Ba1 Mn1 Si1 in No. 129 by ML-r²SCAN -> mean linear thermal expansion at 300 K 14.3 ppm/K
Cu4 Sr3 Zn7 in No. 12 by ML-r²SCAN -> predicted band gap 0.00 eV
Mg3TeO2 in Immm by ML-r²SCAN -> mean electron effective mass 0.31 m_e
Be1 Li1 N4 Sc1 W1 in No. 7 by ML-r²SCAN -> electronic permittivity 5.92
RbLi2VS4 in Ama2, Sr on Rb's site by ML-HSE06 (remark: further charges may be stable) -> transition level above valence band (+1/0) 1.80 eV
bilayer PdBr4 by ML-r2SCAN+rVV10 (remark: this method failed a lab check) -> work of separation 0.255 J/m²
Zr₀.₈₁Hf₀.₁₉O₁.₃₅₇N₀.₄₂₉ glass by ML-r2SCAN+rVV10 (remark: a learned potential made the glass) -> formation energy -3.16 eV/atom
Ru in Im-3m, dilute Sn solute by ML-r²SCAN -> heat of solution from its element 0.36 eV